These calculated values have been blurred a little, so none is exact

[approximate HSE] alpha-Al2O3 (space group R-3c), La on Al's site next to Ti on Al's site: pair binding energy for La_Al[+] + Ti_Al[+] ⇌ (La_Al-Ti_Al)[2+] (positive if bound) = 0.23 eV
[approximate HSE] monoclinic HfO2 (space group P2_1/c), Al-on-Hf substitution next to an Al-on-Hf substitution (AlHf–AlHf) (remark: the host may rearrange around Al_Hf–Al_Hf(+2); a lower state of Al_Hf–Al_Hf(+2) may be missing; the host may rearrange around Al_Hf(+1)): pair binding energy for Al_Hf[+] + Al_Hf[+] ⇌ (Al_Hf-Al_Hf)[2+] (positive if bound) = 1.84 eV
[approximate HSE] cubic diamond (C), substitutional As next to a native C interstitial (As_C–C_i): pair binding energy for neutral defects (positive if bound) = 5.35 eV
[approximate HSE] alpha-quartz SiO2, P-on-Si substitution next to a P-on-Si substitution (PSi–PSi) (remark: the host may rearrange around P_Si–P_Si(0)): pair binding energy for P_Si[-] + P_Si[+] ⇌ (P_Si-P_Si)[0] (positive if bound) = 2.38 eV
[approximate HSE] ordered Hf0.5Zr0.5O2 (space group Pc), Mg-on-Hf substitution next to a Ti-on-Hf substitution (MgHf–TiHf), an ordered alloy (remark: the host may rearrange around Mg_Hf–Ti_Hf(+2); the host may rearrange around Mg_Hf(+1); a lower state of Mg_Hf(+1) may be missing): pair binding energy for Mg_Hf[+] + Ti_Hf[+] ⇌ (Mg_Hf-Ti_Hf)[2+] (positive if bound) = 0.09 eV
[approximate HSE] beta-Ga2O3, Fe-on-Ga substitution next to a Zn-on-Ga substitution (FeGa–ZnGa): pair binding energy for Fe_Ga[0] + Zn_Ga[+] ⇌ (Fe_Ga-Zn_Ga)[+] (positive if bound) = 0.67 eV
[approximate HSE] diamond cubic Si (space group Fd-3m), substitutional Al next to substitutional As (AlSi–AsSi): pair binding energy for neutral defects (positive if bound) = 2.47 eV
[approximate HSE] 4H-SiC (space group P63mc), P on C's site next to S on C's site: pair binding energy for neutral defects (positive if bound) = -0.19 eV